Estimates for ideal, clean interfaces

When P3221 SiO2(10-10) grown on I41/amd LuPO4(100) is calculated with estimated r²SCAN+rVV10, the work of separation W_sep is 1.64 J/m².

We ran estimated r²SCAN+rVV10 on Fm-3m Al(110) grown on Fd-3m SrPd2(100) and found that its work of separation W_sep is 2.94 J/m².

We ran estimated r²SCAN+rVV10 on Pm-3m NdCd(100) grown on P-31m Ta2N(0001) and found that its work of separation W_sep is 3.55 J/m².

We ran estimated r²SCAN+rVV10 on Pm-3m Ni3Si(100) grown on Pm-3n W(100) and found that its work of separation W_sep is 6.15 J/m².

When I-4m2 KGa3(112) grown on P4mm BaTiO3(100) is calculated with estimated r²SCAN+rVV10, the work of separation W_sep is 0.97 J/m².

We ran estimated r²SCAN+rVV10 on I4/mmm TaNi2(110) grown on Pm-3m Cu3Au(111) and found that its work of separation W_sep is 3.98 J/m².

When P-4m2 AlGaAs2(001) [zincblende (100)] grown on Cmcm Sr3Sn2O7(100) is calculated with estimated r²SCAN+rVV10, the work of separation W_sep is 1.08 J/m².

We ran estimated r²SCAN+rVV10 on R-3 ScCl3(0001) grown on Pnna BiNbO4(010) and found that its work of separation W_sep is 0.16 J/m².

When P-3m1 PtSe2(0001) grown on R-3c Zr3O(0001) is calculated with estimated r²SCAN+rVV10, the work of separation W_sep is 2.35 J/m².

When F-43m InSb(110) grown on Immm LiC(101) is calculated with estimated r²SCAN+rVV10, the work of separation W_sep is 0.26 J/m².

When P63/mmc Ru(0001) grown on P63/mmc Cd(0001) is calculated with estimated r²SCAN+rVV10, the work of separation W_sep is 2.56 J/m².

When I4/mmm Mn2Au(001) on P63/m Nb3Te4(10-10) is calculated with estimated r²SCAN+rVV10, the work of separation W_sep is 1.86 J/m².

When Pnma CaSnO3(001) grown on F-43m AlP(110) is calculated with estimated r²SCAN+rVV10, the work of separation W_sep is 1.92 J/m².

We ran estimated r²SCAN+rVV10 on I4/mmm In(101) grown on P6/mmm YbSi2(10-11) and found that its work of separation W_sep is 1.08 J/m².

When P63/mmc Re(0001) on P42/mnm RuO2(100) is calculated with estimated r²SCAN+rVV10, the work of separation W_sep is 3.35 J/m².

We ran estimated r²SCAN+rVV10 on Pm-3m RuAl(110) on P63/mmc V2GaC(0001) and found that its work of separation W_sep is 5.31 J/m².

When P21/c BaO2H2(001) grown on R-3 YI3(0001) is calculated with estimated r²SCAN+rVV10, the work of separation W_sep is 0.22 J/m².

We ran estimated r²SCAN+rVV10 on Pm-3m TbMg(110) grown on Pa-3 MgSe2(110) (remark: this method failed a lab check: work of separation) and found that its work of separation W_sep is 2.62 J/m².

When Fm-3m Co2MnSi(111) on Fd-3m LaRh2(111) is calculated with estimated r²SCAN+rVV10, the work of separation W_sep is 3.21 J/m².

When Pm-3m FeRh(110) grown on Fm-3m LaSb(100) is calculated with estimated r²SCAN+rVV10, the work of separation W_sep is 1.97 J/m².

When Fm-3m Al(111) grown on Pm-3m LaB6(111) is calculated with estimated r²SCAN+rVV10, the work of separation W_sep is 1.32 J/m².

When Im-3m Fe(110) on Cmcm ScGe(111) is calculated with estimated r²SCAN+rVV10, the work of separation W_sep is 2.95 J/m².

We ran estimated r²SCAN+rVV10 on Pnma TiB(210) on I4/mmm SrGa4(103) and found that its work of separation W_sep is 2.38 J/m².

When I41/amd Sn(100) on Pnma NdBO3(011) is calculated with estimated r²SCAN+rVV10 (remark: this method failed a lab check: work of separation), the work of separation W_sep is 0.57 J/m².

We ran estimated r²SCAN+rVV10 on Pm-3m BaSnO3(110) on P2/c MgWO4(110) and found that its work of separation W_sep is 1.41 J/m².

When Pnma Ru2Si(001) grown on P63/mmc NiAs(10-11) is calculated with estimated r²SCAN+rVV10, the work of separation W_sep is 3.32 J/m².

We ran estimated r²SCAN+rVV10 on Im-3m Cs(100) grown on P63/mmc Ti2AlC(0001) and found that its work of separation W_sep is 0.55 J/m².

When Fm-3m YB12(110) grown on Fd-3m PrPt2(110) is calculated with estimated r²SCAN+rVV10, the work of separation W_sep is 4.04 J/m².

We ran estimated r²SCAN+rVV10 on P-3m1 La2O3(01-11) grown on R3m InSe(0001) and found that its work of separation W_sep is 0.39 J/m².

When Zn(0001) on top of Ta-terminated 211 MAX-structured Ta2AlC(0001) is calculated with estimated r²SCAN+rVV10 (remark: this method has passed no lab check, and failed one on pairs that react), the work of separation W_sep is 3.54 J/m².

We ran estimated r²SCAN+rVV10 on P42/mnm CoGa3(001) grown on R-3m Ti8C5(01-12) and found that its work of separation W_sep is 3.05 J/m².

We ran estimated r²SCAN+rVV10 on Pmn21 WTe2(001) on Im-3m V(111) and found that its work of separation W_sep is 2.12 J/m².